At the ML-DFT-r2SCAN level, the (0 1 1) surface plane of Mg2Mn2Ga3Rh5Se16 (P2/m) shows a surface energy of 0.61 J/m2.